# Machine-learning estimates for possibly hypothetical materials

Q: What does ML-r2SCAN+U give for Dy2 O7 W2 in I41/a?
A: The me* along c is 1.85 mₑ.

Task: estimate the ML-r2SCAN+rVV10 result for Cl2 H1 Sc1 in P63/mmc.
Answer: me* along c 4.8 mₑ

Task: estimate the ML-r2SCAN+U result for F6 Ni1 Ti1 in R-3.
Answer: me* along c 20.3 mₑ

Task: estimate the ML-DFT-r2SCAN result for Br2 Ga2 O7 Pt1 Ra3 in P-1.
Answer: me* along c 1.91 mₑ

Task: estimate the ML-r2SCAN+rVV10 result for Sr2CaO3 in Immm.
Answer: me* along c 0.60 mₑ

Q: What does ML-DFT-r2SCAN give for O12 S3 Y2 in R-3c?
A: The me* along c is 3.2 mₑ.

Q: What does ML-r2SCAN+U give for MnGa2TeO8 in Cmmm?
A: The me* along c is 3.8 mₑ.

Task: estimate the ML-r2SCAN+rVV10 result for RaSc2Te4 in Cccm.
Answer: me* along c 0.77 mₑ

Task: estimate the ML-DFT-r2SCAN result for RaB2F8 in I422.
Answer: me* along c 0.58 mₑ

Q: What does ML-DFT-r2SCAN give for Ba1 Cr1 F2 O3 Y1 in P63/m?
A: The me* along c is 2.76 mₑ.

Q: What does ML-r2SCAN+rVV10 give for As1 Li1 Te1 in Pca21?
A: The me* along c is 0.43 mₑ.

Q: What does ML-DFT-r2SCAN give for CuVSe2 in R3m?
A: The me* along c is 3.1 mₑ.

Q: What does ML-DFT-r2SCAN give for N7 P4 Rb1 in Pnma?
A: The me* along c is 0.96 mₑ.

Q: What does ML-r2SCAN+rVV10 give for K2OsBr5Cl in I4mm?
A: The me* along c is 7.5 mₑ.

Task: estimate the ML-r2SCAN+rVV10 result for Br6 Hg1 K2 Se1 in I4/mmm.
Answer: me* along c 0.43 mₑ

Q: What does ML-r2SCAN+rVV10 give for Ac1 Cs1 Ge1 S4 in P21/m?
A: The me* along c is 1.31 mₑ.

Q: What does ML-DFT-r2SCAN give for F1 Gd1 In2 O4 in P4/mmm?
A: The me* along c is 0.35 mₑ.

Task: estimate the ML-r2SCAN+U result for Ca3 In2 O7 in Cmc21.
Answer: me* along c 1.75 mₑ

Task: estimate the ML-DFT-r2SCAN result for Au1 In1 O2 in P63/mmc.
Answer: me* along c 0.32 mₑ

Task: estimate the ML-r2SCAN+rVV10 result for Br5 Pr1 Rb2 in Pnma.
Answer: me* along c 5.4 mₑ

Q: What does ML-r2SCAN+rVV10 give for Cl3 Np1 in P63/m?
A: The me* along c is 24.5 mₑ.

Q: What does ML-r2SCAN+rVV10 give for Rb2RuPt2Br6Cl8 in I4/mmm?
A: The me* along c is 4.4 mₑ.

Task: estimate the ML-r2SCAN+U result for Fe7 In1 O32 P8 in P1.
Answer: me* along c 22.0 mₑ

Task: estimate the ML-r2SCAN+U result for Cu3 O6 Tl1 Y2 in C2/m.
Answer: me* along c 0.66 mₑ

Task: estimate the ML-DFT-r2SCAN result for Cd1 Hf2 O6 Sr1 in Cmcm.
Answer: me* along c 0.44 mₑ

Task: estimate the ML-r2SCAN+rVV10 result for Ag2 Se1 Sr1 Te1 in P3m1.
Answer: me* along c 0.166 mₑ

Task: estimate the ML-DFT-r2SCAN result for Ba1 Br1 O2 Y1 in Cmcm.
Answer: me* along c 0.54 mₑ

Q: What does ML-DFT-r2SCAN give for O8 P2 Pd2 Ra1 in Fddd?
A: The me* along c is 2.22 mₑ.

Task: estimate the ML-DFT-r2SCAN result for AgHgGaF6 in P-31c.
Answer: me* along c 0.57 mₑ

Task: estimate the ML-r2SCAN+rVV10 result for Cl6 Ir1 K1 Li2 in R-3.
Answer: me* along c 9.1 mₑ

Q: What does ML-DFT-r2SCAN give for Ga1 In1 O6 Sr3 in R-3c?
A: The me* along c is 0.32 mₑ.